Estimates, from a fitted model

# ML-estimated forbidden gap [eV]
Sr3Co2B3ClO9 = 3.44
CdHg4Te4Se = 0.21
BiLuTe3 = 0.29
Na0.25Cs3.75BiAs3Te7 = 0.45
Cs2SnI0.24Cl5.76 = 4.03
BiOBr0.38I0.62 (space group P4/nmm) = 1.83
Cs22Dy4Se3O10 = 1.44
RbH2(ClO3)3 = 7.87
Rb2NaBiBr5.99I0.01 = 2.50
K2Cd0.5Zn1.5Te3 = 2.35
AuO5S4F4 = 2.46
Mo0.77Y2W0.23O6 (space group Pca21, no. 29) = 3.17
Pb0.92Ba0.08Te = 0.40
Sm3Sb0.5Mo0.5O3 = 0.41
Nb2CuPS10 = 1.49
MgAl2Te4 = 2.67